Task: estimate the ML-DFT-r2SCAN result for SrVO3 on 3C-SiC(001).
Answer: areal energy density of the interface -1.2 J/m²

Task: estimate the ML-DFT-r2SCAN result for AlMn2B2 in Cmmm.
Answer: incompressibility 145 GPa

Q: What does ML-DFT-r2SCAN give for the Ti3B21Mo21N14 (211) surface in Fm-3m?
A: The work function φ is 4.4 eV.

Task: estimate the ML-DD-RSH-CAM result for the sodium self-interstitial in SmNaSe2 in R-3m (remark: further charges may be stable; 4f levels left out).
Answer: (+/0) CTL above the VBM 3.0 eV